Estimated by a model fitted to DFT

Calculations on a LaLuO3 (100)/Bi2Al4O9 (100) stack with surrogate r2SCAN+rVV10 yield an interface separation energy of 0.5 J/m².
With surrogate r2SCAN+rVV10, we obtain for P63/mmc Mo2GaC(10-12) on P63/mmc Tm(0001) an interface separation energy of 3.8 J/m².
Calculations on a HfC (100)/fcc Co (111) stack with surrogate r2SCAN+rVV10 yield an interface separation energy of 2.9 J/m².
Calculations on a ZrGe (010)/monoclinic Al2O3 (100) stack with surrogate r2SCAN+rVV10 (remark: this method failed a lab check: work of separation) yield an interface separation energy of 0.7 J/m².